Approximate values: calculated results with some random noise added.

Here the Ea for diffusion for Si migration by the vacancy mechanism in Rh (Fm-3m, fcc, on Rh's site, paired with a vacancy of Rh) is given by approximate r2SCAN meta-GGA as about 3.08 eV.
Entry for vacancy-assisted diffusion of substitutional indium on iridium sites in fcc Ir: approximate r2SCAN meta-GGA Ea for diffusion = 4.2 eV.
The entry for Mn migration by the vacancy mechanism in Al (Fm-3m, fcc, on Al's site, paired with a vacancy of Al) records the approximate r2SCAN meta-GGA Ea for diffusion as about 1.85 eV.
If approximate r2SCAN meta-GGA is used for vacancy-assisted diffusion of substitutional molybdenum on cobalt sites in hcp Co, the resulting Ea for diffusion is 2.38 eV.
Approximate r2SCAN meta-GGA puts the Ea for diffusion for vacancy-assisted diffusion of substitutional titanium on nickel sites in fcc Ni at 2.4 eV.
Entry for vacancy-assisted diffusion of substitutional silicon on gold sites in fcc Au: approximate r2SCAN meta-GGA Ea for diffusion = about 0.18 eV.
The entry for Re migration by the vacancy mechanism in Pt (Fm-3m, fcc, on Pt's site, paired with a vacancy of Pt) records the approximate r2SCAN meta-GGA Ea for diffusion as 2.98 eV.
In the approximate r2SCAN meta-GGA description of vacancy-assisted diffusion of substitutional magnesium on aluminum sites in fcc Al, the Ea for diffusion is 1.76 eV.
In the case of vacancy-assisted diffusion of substitutional tungsten on ruthenium sites in hcp Ru, the Ea for diffusion from approximate r2SCAN meta-GGA is 5.39 eV.
For a system consisting of vacancy-assisted diffusion of substitutional gallium on cobalt sites in hcp Co, the approximate r2SCAN meta-GGA Ea for diffusion is about 2.65 eV.
The predicted Ea for diffusion for vacancy-assisted diffusion of substitutional silver on nickel sites in fcc Ni, using approximate r2SCAN meta-GGA, is 2.65 eV.
The approximate r2SCAN meta-GGA value of the Ea for diffusion for vacancy-assisted diffusion of substitutional tin on silver sites in fcc Ag is 1.1 eV.
The approximate r2SCAN meta-GGA functional places the Ea for diffusion for vacancy-assisted diffusion of substitutional titanium on cobalt sites in hcp Co at 2.3 eV.
The approximate r2SCAN meta-GGA data give the Ea for diffusion for vacancy-assisted diffusion of substitutional silicon on tungsten sites in bcc W as 5.37 eV.
